ML-r2SCAN meta-GGA predicts that a (100)-oriented Ca$_{10}$Zr$_{4}$Si$_{6}$BiAs$_{2}$ surface (Cmce, orthorhombic) has a vacuum work function of 3.0 eV.
ML-r2SCAN meta-GGA gives Ir and Mg on each other's sites in Mg8Ir2Sn (Immm) (charge: 0) an energy cost of swapping two nearby atoms of 1.9 eV.
ML-HSE06 hybrid DFT gives Sr2HfF8 (Pnma) an estimated band gap of 9.3 eV.
ML-r2SCAN meta-GGA gives RbKMg$_{2}$H$_{6}$ (P4/mmm, tetragonal) a hole effective mass m$_{p}$* of 0.8 m₀.
ML-HSE06+SOC gives Zn0.4375Cd0.5625Se/InAs on GaSb(001) (remark: this method failed a lab check) a valence-band edge of Zn$_{0.4375}$Cd$_{0.5625}$Se above that of InAs of -0.7 eV.
ML-r2SCAN meta-GGA predicts that (In,Sm)O$_{x}$-inserted amorphous SiO$_{2}$/HfO$_{2}$ (inserted cations: 50% In, 50% Sm) (remark: a learned potential made the glass; this method failed a lab check; the HfO2 is largely crystalline) has a ΔVt of -0.32 V.
ML-HSE06 hybrid DFT predicts that Sr$_{2}$(O$_{2}$)(OH)$_{2}$ (R-3m, rhombohedral) has an estimated band gap of 4.6 eV.
ML-r2SCAN with HSE06's shift predicts that a-GaInGeTe (atomic ratio Ga:In:Ge:Te = 11:10:12:67) (remark: a learned potential made the glass; this method failed a lab check) has an estimated optical band gap E$_{g}$ from the Tauc plot of 0.7 eV.
ML-r2SCAN meta-GGA predicts that the (010) surface of SrSc3Ag17Pd2 (P1) has a vacuum work function of 3.9 eV.
ML-r2SCAN with HSE06 band edges gives a film of Hf$_{2}$Au on c-BN(110) (remark: this method failed a lab check) a Schottky barrier to the conduction band of 3.2 eV.
ML-r2SCAN meta-GGA gives KLi$_{3}$Nb$_{4}$TeO$_{15}$ (P2$_{1}$, monoclinic) (temperature: 300) an average lattice thermal conductivity κ$_{L}$ at 300 K without isotope scattering (Boltzmann transport equation, r2SCAN) of 2.1 W/m-K.
ML-r2SCAN meta-GGA predicts that the (22-1) surface of Mg16C7SiO32 (C2) has an E$_{surf}$ of 1.0 J m-2.